Task: estimate the ML-r2SCAN+rVV10 result for trigonal tin disulfide (0001) deposited on orthorhombic RuGa2(001) (remark: this method failed a lab check).
Answer: ideal work of separation 1.25 J m⁻²

Task: estimate the ML-r2SCAN result for Nb8TiY7O32 (C2).
Answer: ε(0) 23.2

Q: What does ML-r2SCAN give for the (110) surface of Mg2Au5Ga3 (P4/mmm)?
A: The work function Φ is 4.38 eV.

Q: What does ML-HSE06 give for PrNaTe2 (Fd-3m) (remark: 4f levels left out)?
A: The predicted VBM–CBM gap is 1.63 eV.

Q: What does ML-r2SCAN+rVV10 with HSE06 band edges give for monolayer antimony telluride/cobalt(0001) (remark: this method failed a lab check)?
A: The n-type Schottky barrier height is -0.35 eV.

Q: What does ML-r2SCAN+rVV10 give for SnLa4AsS2 (P2/m)?
A: The formation energy per atom is -1.90 eV/atom.

Q: What does ML-r2SCAN+rVV10 give for cubic SiC2N4(110) deposited on rhombohedral IGZO(11-20) (remark: this method failed a lab check)?
A: The ideal work of separation is 0.55 J m⁻².

Task: estimate the ML-r2SCAN result for Ni7Hf4La2Ge (C2/m).
Answer: formation energy per atom -0.47 eV/atom

Q: What does ML-r2SCAN+rVV10 give for non-crystalline SnO2-WO3-MgO (molar ratio 77:12:11) (remark: a learned potential made the glass)?
A: The Young's modulus is 115 GPa.

Q: What does ML-r2SCAN give for Tl2MoO6 (P2/c)?
A: The formation energy per atom is -1.34 eV/atom.

Q: What does ML-r2SCAN give for an isolated Si solute atom in Zr (P63/mmc)?
A: The dissolution energy from the elemental solute is -0.98 eV.

Task: estimate the ML-r2SCAN+rVV10 result for Sr2NaTlBr6 (R3).
Answer: hole effective mass 4.4 m_0

Q: What does ML-r2SCAN+rVV10 give for amorphous Sc42Ba26Zr20Co12 oxide (remark: a learned potential made the glass)?
A: The energy of formation is -3.42 eV/atom.

Task: estimate the ML-r2SCAN+U result for NiMgAgH6 (P-31c) (remark: without LO-TO splitting).
Answer: highest-frequency Γ mode without LO–TO splitting 1836 cm^-1

Q: What does ML-r2SCAN+rVV10 give for P4/mmm TiAl(110) on R-3m LiCoO2(10-14) (remark: this method failed a lab check)?
A: The ideal work of separation is 3.04 J m⁻².

Q: What does ML-r2SCAN+rVV10 give for Ga5GeAs3S (P1)?
A: The shear modulus G is 44.1 GPa.

Q: What does an ML model of the study of a defect (r2SCAN+rVV10, against HSE06's band edges) give for Sn in an interstitial position in RuK2 (I-43m) (remark: further charges may be stable)?
A: The defect formation energy (DFE) with E_F at the center of the band gap, under defect-favoring growth conditions is 1.61 eV.

Q: What does ML-HSE06 + SOC give for the interface of GaSb0.4375As0.5625 with Cd0.0625Zn0.9375Te on a (001) InP substrate (remark: this method failed a lab check)?
A: The barrier height for holes going from the first layer to the second layer is 0.28 eV.

Q: What does ML-r2SCAN give for Ti2Pd3 on a beryllium telluride (001) substrate?
A: The interfacial energy is 0.63 J m⁻².

Task: estimate the ML-r2SCAN+rVV10 result for the beryllium aluminate (101)–calcium(111) interface (remark: this method failed a lab check).
Answer: ideal work of separation 1.58 J m⁻²

Q: What does ML-r2SCAN with HSE06's shift give for non-crystalline Si0.5La0.41Al0.09O0.7N0.7 (remark: a learned potential made the glass; this method failed a lab check)?
A: The predicted band gap energy by the Tauc method is 4.01 eV.

Q: What does ML-r2SCAN+rVV10 with HSE06 band edges give for monolayer antimonene on AuAl2(111) (remark: this method failed a lab check)?
A: The n-type Schottky barrier height is 0.73 eV.

Task: estimate the ML-PBEsol result for a ReMoBe2(331) slab (Fm-3m).
Answer: work function Φ 4.72 eV

Task: estimate the ML-r2SCAN with HSE06's shift result for non-crystalline Se63Te31Sb6 (remark: a learned potential made the glass; this method failed a lab check).
Answer: predicted band gap energy by the Tauc method 0.83 eV